Estimated by a model fitted to DFT

When the 1NN complex of one Na atom in an interstitial position with P occupying one Hf site in monoclinic HfO2 [P21/c] is calculated with ML-predicted HSE06, the binding energy (attraction positive) for P_Hf(-3) + Na_i(+1) → P_Hf–Na_i(-2) is 1.79 eV.
When Au on C's site next to interstitial N in 4H-SiC is calculated with estimated HSE06, the binding energy at E_F = the conduction band's bottom is 0.03 eV.
We ran surrogate r2SCAN on Ta migration by the interstitial mechanism in ZrO2 [P42/nmc] (tetragonal, charge +1) and found that its long-range migration barrier is 1.94 eV.
We ran estimated HSE06 on the nearest-neighbour pair of P at a site normally held by O and one B atom in place of a host Al atom in α-Al2O3 [R-3c] (remark: shallow levels aren't counted) and found that its ε(-1/-3) above the valence band maximum is 7.78 eV.